Approximate values from a learned model for possibly hypothetical materials.

ML-DFT (r2SCAN) gives Al4 Ni5 Pb2 (P4mm) a formation energy of -0.38 eV/atom.

ML-DFT (r2SCAN) gives Ir1 Mg1 Pt1 Zn1 (F-43m) a bulk modulus of 187 GPa.

ML-DFT (r2SCAN) gives Ag1 S4 Sb2 (C2/c) an estimated band gap of 0.00 eV.

ML-DFT (PBEsol) predicts that the (100) surface of In3Sb (Pm-3n) has a work function of 4.07 eV.

ML-DFT (r2SCAN) predicts that non-crystalline tantalum-strontium-boron (11 at.% Ta, 8 at.% Sr and 81 at.% B) (remark: a learned potential made the glass) has a formation energy of -0.18 eV/atom.

ML-DFT (r2SCAN) predicts that As2 Au7 Ge2 (C2/m) has a plasma frequency of 4.29 eV.

ML-r²SCAN with HSE06 band edges predicts that Re on top of AlGaN2(0001) (remark: this method failed a lab check) has an electron barrier of 2.07 eV.

ML-DFT (r2SCAN) gives Ca2 Cu1 Ho1 Mg2 Zr7 (I4mm) a plasma frequency of 2.54 eV.

ML-DFT (r2SCAN) gives a stack with a mixed oxide of strontium (75%) and holmium (25%) between amorphous SiO2 and amorphous HfO2 (remark: a learned potential made the glass; this method failed a lab check; the HfO2 is largely crystalline) a threshold shift of -0.992 V.

ML-r²SCAN on a learned potential's paths predicts that migration of the copper interstitial in Cu6 O4 Zn1 (I222) (ion charge: 3, path: the easiest) has a migration barrier of 0.22 eV.

ML-DFT (PBEsol) gives Au1 Ge1 Na1 (Pnma) a shear modulus of 22.1 GPa.

ML-DFT (r2SCAN) predicts that Sr5BiTh25As32 (P2/m) has a shear modulus of 44.5 GPa.

ML-r²SCAN, from the Fermi surface gives C3 Hf4 S1 (P6_3/mmc) a mean plasma frequency of 3.04 eV.

an ML model of the study of a defect (r²SCAN, against HSE06's band edges) gives substitutional germanium on the aluminum site (Ge_Al) in Al1 In1 P2 (P-4m2) (remark: further charges may be stable) a defect's formation energy in mid-gap, under the growth that favours it of 0.35 eV.

ML-PBEsol + spin-orbit coupling gives Al1 La5 (Cmmm) a phonon-limited resistivity at 300 K of 113 μΩ cm.

ML-DFT (r2SCAN) predicts that Co1 H3 Li1 (Pm-3m) has a bulk modulus of 99 GPa.